Neural-network predictions for possibly hypothetical materials:

Pd4Ni3Fe (space group C2/m) by ML-r2SCAN → Drude plasma energy ħΩ_p 5.6 eV
Pt4MgCa (space group F-43m) by ML-r2SCAN → Drude plasma energy ħΩ_p 4.9 eV
La6KTe5 (space group C2/m) by ML-r2SCAN+rVV10 → Drude plasma energy ħΩ_p 2.9 eV
Nb12Mn2Y4O3 (space group P-3m1) by ML-r2SCAN → Drude plasma energy ħΩ_p 2.6 eV
Sn2In5Mg (space group Pbam) by ML-r2SCAN → Drude plasma energy ħΩ_p 7.3 eV
Ca8Ir2Si (space group C2/m) by ML-r2SCAN → Drude plasma energy ħΩ_p 2.1 eV
ReCdCr2N2 (space group P3m1) by ML-r2SCAN → Drude plasma energy ħΩ_p 2.8 eV
W5MnHf6 (space group Immm) by ML-r2SCAN → Drude plasma energy ħΩ_p 4.3 eV
NiSb3S8 (space group R-3m) by ML-r2SCAN+rVV10 → Drude plasma energy ħΩ_p 1.9 eV
Sc2Pd2Sb (space group Cmmm) by ML-r2SCAN → Drude plasma energy ħΩ_p 4.4 eV
Ga4Rh3MgLa2 (space group P-4m2) by ML-r2SCAN → Drude plasma energy ħΩ_p 4.0 eV
Sn11Ni11Nb9 (space group C2) by ML-r2SCAN → Drude plasma energy ħΩ_p 1.3 eV